A fitted model's guesses for materials that may not exist (not calculations)

ML-HSE06 + SOC run on In0.25Ga0.75As0.125Sb0.875/AlSb0.75As0.25 interface grown on InP(001) (remark: this method failed a lab check) finished: band offset CBM(second layer) − CBM(first layer) = 0.20 eV
ML-HSE06 + SOC run on In0.0625Al0.5625Ga0.375N/Zn0.8125Cd0.1875O interface grown on ZnO(0001) (remark: this method failed a lab check) finished: band offset CBM(second layer) − CBM(first layer) = -1.21 eV
ML-HSE06 + SOC run on Ge0.53125Si0.46875/Si interface grown on Ge(001) (remark: this method failed a lab check) finished: band offset CBM(second layer) − CBM(first layer) = -0.46 eV
ML-HSE06 + SOC run on Ge/Hg0.25Zn0.75S0.5Te0.5 interface grown on Si0.75Ge0.25(001) (remark: this method failed a lab check) finished: band offset CBM(second layer) − CBM(first layer) = -0.12 eV
ML-HSE06 + SOC run on Mg0.1875Zn0.8125Se/Ga0.9375Al0.0625As interface grown on InP(001) (remark: this method failed a lab check) finished: band offset CBM(second layer) − CBM(first layer) = -0.34 eV
ML-HSE06 + SOC run on In0.375Al0.625P0.9375Sb0.0625/GaP0.125As0.875 interface grown on In0.3125Ga0.6875As(110) (remark: this method failed a lab check) finished: band offset CBM(second layer) − CBM(first layer) = -0.42 eV
ML-HSE06 + SOC run on In0.4375Al0.5625N/AlN interface grown on In0.0625Ga0.9375N(0001) (remark: this method failed a lab check) finished: band offset CBM(second layer) − CBM(first layer) = 1.69 eV
ML-HSE06 + SOC run on Ga0.5625In0.4375As/Al0.5625Ga0.4375As0.5Sb0.5 interface grown on AlSb(110) (remark: this method failed a lab check) finished: band offset CBM(second layer) − CBM(first layer) = 0.95 eV
ML-HSE06 + SOC run on GaAs/In0.625Ga0.375As0.0625P0.9375 interface grown on GaP(001) (remark: this method failed a lab check) finished: band offset CBM(second layer) − CBM(first layer) = -0.17 eV
ML-HSE06 + SOC run on In0.625Al0.25Ga0.125As/In0.25Al0.75As0.75Sb0.25 interface grown on GaAs(001) (remark: this method failed a lab check) finished: band offset CBM(second layer) − CBM(first layer) = 0.37 eV
ML-HSE06 + SOC run on Mg0.625Zn0.375Te/Cd0.5625Mg0.4375Te on CdTe(001) (remark: this method failed a lab check) finished: band offset CBM(second layer) − CBM(first layer) = -0.32 eV
ML-HSE06 + SOC run on ZnTe/Mg0.625Zn0.375Te interface grown on Zn0.0625Mg0.9375Se(001) (remark: this method failed a lab check) finished: band offset CBM(second layer) − CBM(first layer) = -0.09 eV
ML-HSE06 + SOC run on In0.25Al0.4375Ga0.3125Sb/Al0.0625In0.9375Sb interface grown on CdTe(001) (remark: this method failed a lab check) finished: band offset CBM(second layer) − CBM(first layer) = -0.34 eV
ML-HSE06 + SOC run on Cd0.25Mg0.75S0.875Se0.125/GaAs interface grown on AlAs(001) (remark: this method failed a lab check) finished: band offset CBM(second layer) − CBM(first layer) = -0.18 eV
ML-HSE06 + SOC run on Zn0.3125Cd0.6875Se/CdS0.6875Te0.3125 on InP(001) (remark: this method failed a lab check) finished: band offset CBM(second layer) − CBM(first layer) = -0.03 eV
ML-HSE06 + SOC run on Sn0.125Ge0.875/GaSb0.6875P0.3125 interface grown on Ge(110) (remark: this method failed a lab check) finished: band offset CBM(second layer) − CBM(first layer) = 0.25 eV
ML-HSE06 + SOC run on Al0.9375Ga0.0625As0.5P0.5/GaP interface grown on GaAs(001) (remark: this method failed a lab check) finished: band offset CBM(second layer) − CBM(first layer) = 0.11 eV
ML-HSE06 + SOC run on AlP0.1875As0.8125/Al0.3125Ga0.6875As0.8125P0.1875 interface grown on GaAs(110) (remark: this method failed a lab check) finished: band offset CBM(second layer) − CBM(first layer) = 0.27 eV
ML-HSE06 + SOC run on MgSe0.875S0.125/Ga0.5625In0.4375As interface grown on InP(001) (remark: this method failed a lab check) finished: band offset CBM(second layer) − CBM(first layer) = -1.03 eV
ML-HSE06 + SOC run on Al0.375In0.625As/Ga0.75Al0.25Sb interface grown on InP(001) (remark: this method failed a lab check) finished: band offset CBM(second layer) − CBM(first layer) = 0.58 eV
ML-HSE06 + SOC run on In0.25Ga0.75As0.625P0.375/GaP0.125As0.875 interface grown on GaAs(110) (remark: this method failed a lab check) finished: band offset CBM(second layer) − CBM(first layer) = 0.05 eV
ML-HSE06 + SOC run on Al0.125Ga0.875N/In0.1875Al0.8125N on AlN(10−10) (remark: this method failed a lab check) finished: band offset CBM(second layer) − CBM(first layer) = 0.06 eV
ML-HSE06 + SOC run on AlAs/Ga0.625In0.375As interface grown on GaAs(001) (remark: this method failed a lab check) finished: band offset CBM(second layer) − CBM(first layer) = -0.43 eV
ML-HSE06 + SOC run on Ga0.3125In0.6875As/GaSb0.9375As0.0625 interface grown on GaAs(110) (remark: this method failed a lab check) finished: band offset CBM(second layer) − CBM(first layer) = 0.44 eV